According to ML-r2SCAN meta-GGA, C4H6N2O7SSr (space group P-1) (remark: without LO-TO splitting) has a highest optical phonon frequency at Γ of 3678 cm^-1.